ML estimates for known or invented materials.

formula  space group  functional  result
Cr1 O3 Y1  #190  ML-HSE06, on the structure from r2SCAN+U  ion-clamped dielectric constant 4.5
As1 K2 La1 S4  #1  ML-r2SCAN  electronic contribution to the dielectric constant from r2SCAN 4.5
Mg1 Na2 P2 Te6  #4  ML-HSE06  ion-clamped dielectric constant 7.3
Cs2 Mo2 Nd2 O12 Ti1  #15  ML-HSE06  ion-clamped dielectric constant 3.3
Ca4 N2 Te1  #63  ML-r2SCAN  ion-clamped dielectric constant 6.4
Sc2MgRuO6  P21/c  ML-HSE06  ion-clamped dielectric constant 4.8
Ge1 Hg2 Se4  #82  ML-HSE06, on the structure from r2SCANh  electronic contribution to the relative permittivity at the HSE06 level 8
Sr2MgFeSi4O12  C2  ML-r2SCAN+U and HSE06  ion-clamped dielectric constant 2.9
Fe4Si2O7(OH)2·H2O  #44  ML-HSE06  ion-clamped dielectric constant 2.9
O5 Pd1 Sr1 Y2  #127  ML-r2SCAN  ion-clamped dielectric constant 5.0
C1 O7 Sr1 Ti2  #2  ML-r2SCAN  electronic contribution to the dielectric constant from r2SCAN 4.2
F6 Ge2 Mn1  #15  ML-HSE06  ion-clamped dielectric constant 2.5
B6 Mg1 O18 Sr6 Zr1  #148  ML-r2SCAN  ion-clamped dielectric constant 3.1
Ca1 Sb2 Sr2  #164  ML-r2SCAN and r2SCAN+rVV10  ion-clamped dielectric constant 7.7
Fe1 Ga7 P8  #216  ML-r2SCAN  electronic contribution to the dielectric constant from r2SCAN 11
Ba6 H26 Mg7  #12  ML-HSE06  ion-clamped dielectric constant 4.0
Hf3 Mg7 Mo1 O22 Sn3  #2  ML-r2SCAN  electronic contribution to the dielectric constant from r2SCAN 4.1
Ag1 Cu1 In3 Se2 Te4 Tl1  #9  ML-r2SCAN  electronic contribution to the dielectric constant from r2SCAN 11
Cu1 F8 Sr2  #12  ML-r2SCAN  ion-clamped dielectric constant 3.2
F19 Mg2 Mn3 V3  #166  ML-r2SCAN+U and HSE06  ion-clamped dielectric constant 2.2
Dy9 F11 S8  #44  ML-r2SCAN  ion-clamped dielectric constant 5.1
Ca1 Ga1 Ge1 O4  #15  ML-HSE06  ion-clamped dielectric constant 3.4
Cu1 Er2 O12 Sn4  #2  ML-HSE06  ion-clamped dielectric constant 3.9
C8H18N2NiP2S2  #14  ML-r2SCAN and r2SCAN+rVV10  ion-clamped dielectric constant 3.2